# Predictions of a model fitted to DFT for real and hypothetical materials (not first-principles results)

When 1L-α-In2Se3 (tetrahedral In down) contacted by CoSi2(111) is calculated with ML-r2SCAN+rVV10, the work of separation without relaxation is 0.31 J/m². When the point defect C_P in As1 Ga2 P1 (P-4m2, no. 115) is calculated with ML-HSE06 (remark: further charges may be stable), the E(−/0) - E_VBM is 0.02 eV.